ML-HSE06+SOC predicts that the Hg₀.₆₂₅Cd₀.₃₇₅Te–Hg₀.₁₈₇₅Cd₀.₈₁₂₅Se₀.₁₈₇₅Te₀.₈₁₂₅ heterointerface, (110) orientation, at the in-plane lattice constant of CdTe (remark: this method failed a lab check) has a barrier height for electrons going from Hg₀.₆₂₅Cd₀.₃₇₅Te to Hg₀.₁₈₇₅Cd₀.₈₁₂₅Se₀.₁₈₇₅Te₀.₈₁₂₅ of 0.30 eV.
ML-HSE06+SOC predicts that the In₀.₃₁₂₅Ga₀.₆₈₇₅As–Al₀.₃₇₅Ga₀.₆₂₅As₀.₆₈₇₅Sb₀.₃₁₂₅ heterointerface, (110) orientation, at the in-plane lattice constant of InP (remark: this method failed a lab check) has a barrier height for electrons going from In₀.₃₁₂₅Ga₀.₆₈₇₅As to Al₀.₃₇₅Ga₀.₆₂₅As₀.₆₈₇₅Sb₀.₃₁₂₅ of 0.64 eV.
ML-HSE06+SOC gives the In₀.₂₅Ga₀.₇₅As₀.₉₃₇₅P₀.₀₆₂₅–In₀.₃₁₂₅Al₀.₃₇₅Ga₀.₃₁₂₅As₀.₈₁₂₅P₀.₁₈₇₅ heterointerface, (001) orientation, at the in-plane lattice constant of GaAs₀.₅₆₂₅Sb₀.₄₃₇₅ (remark: this method failed a lab check) a barrier height for electrons going from In₀.₂₅Ga₀.₇₅As₀.₉₃₇₅P₀.₀₆₂₅ to In₀.₃₁₂₅Al₀.₃₇₅Ga₀.₃₁₂₅As₀.₈₁₂₅P₀.₁₈₇₅ of 0.41 eV.
ML-HSE06+SOC predicts that the Hg₀.₆₈₇₅Zn₀.₁₈₇₅Cd₀.₁₂₅S₀.₀₆₂₅Te₀.₉₃₇₅–Hg₀.₅Mg₀.₅Te heterointerface, (001) orientation, at the in-plane lattice constant of CdTe (remark: this method failed a lab check) has a barrier height for electrons going from Hg₀.₆₈₇₅Zn₀.₁₈₇₅Cd₀.₁₂₅S₀.₀₆₂₅Te₀.₉₃₇₅ to Hg₀.₅Mg₀.₅Te of 0.66 eV.
ML-HSE06+SOC gives In0.125Al0.8125Ga0.0625As0.6875P0.3125/In0.5Ga0.5P on GaAs(110) (remark: this method failed a lab check) a barrier height for electrons going from In₀.₁₂₅Al₀.₈₁₂₅Ga₀.₀₆₂₅As₀.₆₈₇₅P₀.₃₁₂₅ to In₀.₅Ga₀.₅P of 0.05 eV.
ML-HSE06+SOC gives Si0.125Ge0.875/Si0.875Ge0.125 on AlP0.1875Sb0.8125(001) (remark: this method failed a lab check) a barrier height for electrons going from Si₀.₁₂₅Ge₀.₈₇₅ to Si₀.₈₇₅Ge₀.₁₂₅ of -0.34 eV.
ML-HSE06+SOC predicts that the In₀.₁₂₅Ga₀.₈₇₅N–Al₀.₆₈₇₅Ga₀.₃₁₂₅N heterointerface, (0001) orientation, at the in-plane lattice constant of ZnO (remark: this method failed a lab check) has a barrier height for electrons going from In₀.₁₂₅Ga₀.₈₇₅N to Al₀.₆₈₇₅Ga₀.₃₁₂₅N of 1.12 eV.
ML-HSE06+SOC predicts that the GaAs₀.₆₈₇₅P₀.₃₁₂₅–In₀.₅₆₂₅Al₀.₄₃₇₅P heterointerface, (001) orientation, at the in-plane lattice constant of GaAs (remark: this method failed a lab check) has a barrier height for electrons going from GaAs₀.₆₈₇₅P₀.₃₁₂₅ to In₀.₅₆₂₅Al₀.₄₃₇₅P of 0.04 eV.
ML-HSE06+SOC predicts that the In₀.₅Ga₀.₅As–AlAs₀.₅Sb₀.₅ heterointerface, (001) orientation, at the in-plane lattice constant of MgSe (remark: this method failed a lab check) has a barrier height for electrons going from In₀.₅Ga₀.₅As to AlAs₀.₅Sb₀.₅ of 0.86 eV.
ML-HSE06+SOC predicts that In0.25Al0.125Ga0.625As/In0.4375Al0.5625As on GaAs(001) (remark: this method failed a lab check) has a barrier height for electrons going from In₀.₂₅Al₀.₁₂₅Ga₀.₆₂₅As to In₀.₄₃₇₅Al₀.₅₆₂₅As of 0.29 eV.
ML-HSE06+SOC gives the GaP–AlAs₀.₆₂₅P₀.₃₇₅ heterointerface, (001) orientation, at the in-plane lattice constant of In₀.₁₂₅Al₀.₈₇₅As (remark: this method failed a lab check) a barrier height for electrons going from GaP to AlAs₀.₆₂₅P₀.₃₇₅ of -0.03 eV.
ML-HSE06+SOC gives the Si₀.₀₆₂₅Ge₀.₉₃₇₅–Si₀.₈₇₅Ge₀.₁₂₅ heterointerface, (001) orientation, at the in-plane lattice constant of Si₀.₅Ge₀.₅ (remark: this method failed a lab check) a barrier height for electrons going from Si₀.₀₆₂₅Ge₀.₉₃₇₅ to Si₀.₈₇₅Ge₀.₁₂₅ of -0.56 eV.
ML-HSE06+SOC gives CdSe/Al0.875Ga0.125Sb on CdSe0.5Te0.5(110) (remark: this method failed a lab check) a barrier height for electrons going from CdSe to Al₀.₈₇₅Ga₀.₁₂₅Sb of 1.31 eV.
ML-HSE06+SOC predicts that In0.125Al0.6875Ga0.1875N/Al0.4375Ga0.5625N on GaN(10−10) (remark: this method failed a lab check) has a barrier height for electrons going from In₀.₁₂₅Al₀.₆₈₇₅Ga₀.₁₈₇₅N to Al₀.₄₃₇₅Ga₀.₅₆₂₅N of 0.11 eV.
ML-HSE06+SOC predicts that the In₀.₁₈₇₅Ga₀.₈₁₂₅As₀.₇₅P₀.₂₅–AlAs₀.₆₈₇₅P₀.₃₁₂₅ heterointerface, (001) orientation, at the in-plane lattice constant of GaSb (remark: this method failed a lab check) has a barrier height for electrons going from In₀.₁₈₇₅Ga₀.₈₁₂₅As₀.₇₅P₀.₂₅ to AlAs₀.₆₈₇₅P₀.₃₁₂₅ of 0.39 eV.
ML-HSE06+SOC gives the In₀.₅Al₀.₅P–ZnS₀.₅Se₀.₃₇₅Te₀.₁₂₅ heterointerface, (001) orientation, at the in-plane lattice constant of Zn₀.₂₅Mg₀.₇₅S (remark: this method failed a lab check) a barrier height for electrons going from In₀.₅Al₀.₅P to ZnS₀.₅Se₀.₃₇₅Te₀.₁₂₅ of 0.08 eV.
ML-HSE06+SOC gives the In₀.₈₁₂₅Al₀.₁₂₅Ga₀.₀₆₂₅As–In₀.₅₆₂₅Al₀.₄₃₇₅As heterointerface, (001) orientation, at the in-plane lattice constant of InP (remark: this method failed a lab check) a barrier height for electrons going from In₀.₈₁₂₅Al₀.₁₂₅Ga₀.₀₆₂₅As to In₀.₅₆₂₅Al₀.₄₃₇₅As of 0.43 eV.
ML-HSE06+SOC predicts that the AlAs–In₀.₆₂₅Ga₀.₃₇₅As heterointerface, (001) orientation, at the in-plane lattice constant of GaSb (remark: this method failed a lab check) has a barrier height for electrons going from AlAs to In₀.₆₂₅Ga₀.₃₇₅As of -0.75 eV.
ML-HSE06+SOC gives the InAs–InP₀.₅Sb₀.₅ heterointerface, (001) orientation, at the in-plane lattice constant of GaSb (remark: this method failed a lab check) a barrier height for electrons going from InAs to InP₀.₅Sb₀.₅ of 0.52 eV.
ML-HSE06+SOC gives the InP–In₀.₅₆₂₅Al₀.₄₃₇₅As heterointerface, (001) orientation, at the in-plane lattice constant of AlP (remark: this method failed a lab check) a barrier height for electrons going from InP to In₀.₅₆₂₅Al₀.₄₃₇₅As of 0.10 eV.
ML-HSE06+SOC predicts that AlAs0.5625Sb0.4375/InP on InP0.6875Sb0.3125(001) (remark: this method failed a lab check) has a barrier height for electrons going from AlAs₀.₅₆₂₅Sb₀.₄₃₇₅ to InP of -0.56 eV.
ML-HSE06+SOC predicts that the Zn₀.₈₇₅Cd₀.₁₂₅Se–In₀.₈₁₂₅Ga₀.₁₈₇₅As₀.₅P₀.₅ heterointerface, (001) orientation, at the in-plane lattice constant of Zn₀.₈₇₅Cd₀.₁₂₅Se (remark: this method failed a lab check) has a barrier height for electrons going from Zn₀.₈₇₅Cd₀.₁₂₅Se to In₀.₈₁₂₅Ga₀.₁₈₇₅As₀.₅P₀.₅ of -0.37 eV.
ML-HSE06+SOC gives the AlAs₀.₆₂₅Sb₀.₃₇₅–GaAs₀.₅₆₂₅Sb₀.₄₃₇₅ heterointerface, (001) orientation, at the in-plane lattice constant of InP (remark: this method failed a lab check) a barrier height for electrons going from AlAs₀.₆₂₅Sb₀.₃₇₅ to GaAs₀.₅₆₂₅Sb₀.₄₃₇₅ of -0.35 eV.
ML-HSE06+SOC gives the Hg₀.₀₆₂₅Mg₀.₉₃₇₅S–GaAs heterointerface, (001) orientation, at the in-plane lattice constant of GaAs (remark: this method failed a lab check) a barrier height for electrons going from Hg₀.₀₆₂₅Mg₀.₉₃₇₅S to GaAs of -0.20 eV.
ML-HSE06+SOC predicts that the AlSb–In₀.₈₇₅Al₀.₁₂₅P₀.₈₁₂₅Sb₀.₁₈₇₅ heterointerface, (001) orientation, at the in-plane lattice constant of GaSb (remark: this method failed a lab check) has a barrier height for electrons going from AlSb to In₀.₈₇₅Al₀.₁₂₅P₀.₈₁₂₅Sb₀.₁₈₇₅ of -0.88 eV.
ML-HSE06+SOC gives the In₀.₃₁₂₅Ga₀.₆₈₇₅Sb–In₀.₄₃₇₅Al₀.₂₅Ga₀.₃₁₂₅As₀.₄₃₇₅Sb₀.₅₆₂₅ heterointerface, (001) orientation, at the in-plane lattice constant of InP (remark: this method failed a lab check) a barrier height for electrons going from In₀.₃₁₂₅Ga₀.₆₈₇₅Sb to In₀.₄₃₇₅Al₀.₂₅Ga₀.₃₁₂₅As₀.₄₃₇₅Sb₀.₅₆₂₅ of -0.11 eV.
ML-HSE06+SOC gives ZnS0.25Te0.75/Cd0.75Mg0.25Se on CdS0.5625Se0.4375(001) (remark: this method failed a lab check) a barrier height for electrons going from ZnS₀.₂₅Te₀.₇₅ to Cd₀.₇₅Mg₀.₂₅Se of -0.81 eV.
ML-HSE06+SOC predicts that the Al₀.₅₆₂₅Ga₀.₄₃₇₅As₀.₆₈₇₅Sb₀.₃₁₂₅–In₀.₈₁₂₅Al₀.₁₈₇₅P heterointerface, (001) orientation, at the in-plane lattice constant of GaAs₀.₆₂₅Sb₀.₃₇₅ (remark: this method failed a lab check) has a barrier height for electrons going from Al₀.₅₆₂₅Ga₀.₄₃₇₅As₀.₆₈₇₅Sb₀.₃₁₂₅ to In₀.₈₁₂₅Al₀.₁₈₇₅P of -0.38 eV.
ML-HSE06+SOC gives the AlAs₀.₈₁₂₅P₀.₁₈₇₅–In₀.₂₅Al₀.₃₇₅Ga₀.₃₇₅As heterointerface, (001) orientation, at the in-plane lattice constant of GaAs (remark: this method failed a lab check) a barrier height for electrons going from AlAs₀.₈₁₂₅P₀.₁₈₇₅ to In₀.₂₅Al₀.₃₇₅Ga₀.₃₇₅As of 0.11 eV.
ML-HSE06+SOC gives Al0.8125Ga0.1875P/GaP on GaAs(110) (remark: this method failed a lab check) a barrier height for electrons going from Al₀.₈₁₂₅Ga₀.₁₈₇₅P to GaP of 0.22 eV.
ML-HSE06+SOC predicts that the Hg₀.₃₇₅Mg₀.₆₂₅Se₀.₀₆₂₅Te₀.₉₃₇₅–Cd₀.₈₇₅Mg₀.₁₂₅Se₀.₃₇₅Te₀.₆₂₅ heterointerface, (001) orientation, at the in-plane lattice constant of CdTe (remark: this method failed a lab check) has a barrier height for electrons going from Hg₀.₃₇₅Mg₀.₆₂₅Se₀.₀₆₂₅Te₀.₉₃₇₅ to Cd₀.₈₇₅Mg₀.₁₂₅Se₀.₃₇₅Te₀.₆₂₅ of -0.16 eV.
ML-HSE06+SOC predicts that In0.25Ga0.75Sb/In0.5625Al0.0625Ga0.375As on In0.4375Ga0.5625Sb(001) (remark: this method failed a lab check) has a barrier height for electrons going from In₀.₂₅Ga₀.₇₅Sb to In₀.₅₆₂₅Al₀.₀₆₂₅Ga₀.₃₇₅As of -0.63 eV.